# A fitted model's guesses for real and hypothetical materials (not calculations)

compound, symmetry, theory, result
Fe4O3(SbO4)2, P-1, ML-r²SCAN+U, ZPVE 69.5 meV atom⁻¹
Na2MnCoS4, P2/m, ML-r²SCAN+rVV10, saturation magnetic polarisation Js 0.279 T